{"formula": "amorphous HfWTiOx (Hf:W:Ti = 52:28:20)", "xc": "ML-r²SCAN+rVV10", "remark": "a learned potential made the glass", "E [GPa]": 91}
{"formula": "Td-WTe2 contact to 1L-ZrNCl", "xc": "ML-r²SCAN+rVV10", "unrelaxed W_sep [J/m2]": 0.22}
{"formula": "interface of In0.375Ga0.625As with In0.5Ga0.5P, (001) orientation, at the in-plane lattice constant of GaAs", "xc": "ML-HSE06 with spin–orbit coupling", "remark": "this method failed a lab check", "conduction band step from In0.375Ga0.625As to In0.5Ga0.5P [eV]": 0.51}
{"formula": "interface of InAs0.3125P0.6875 with GaSb, (001) orientation, at the in-plane lattice constant of InP", "xc": "ML-HSE06 with spin–orbit coupling", "remark": "this method failed a lab check", "valence band step from GaSb to InAs0.3125P0.6875 [eV]": -1.06}
{"formula": "Mg3CdTe4", "sg": "P-43m, No. 215", "case": "vacancy-mediated Mg self-diffusion, ion charge: 2, path: the easiest", "xc": "ML-r²SCAN+rVV10 on a learned potential's paths", "barrier height for migration [eV]": 0.78}
{"formula": "In9Co4Pd2Rh3", "sg": "Pnma, No. 62", "xc": "ML-r2SCAN meta-GGA", "formation energy per atom [eV per atom]": -0.23}
{"formula": "Y5Ti2In4", "sg": "Pbam, No. 55", "case": "pair of In_Ti and Ti_In antisite defects, charge: 0", "xc": "ML-r2SCAN meta-GGA", "formation energy of a close antisite pair [eV]": 0.95}
{"formula": "Pm-3m NdCd(100) on P213 FeSi(100)", "xc": "ML-r²SCAN+rVV10 with HSE06 band edges", "remark": "this method failed a lab check; 4f levels left out", "n-type Schottky barrier [eV]": 0.83}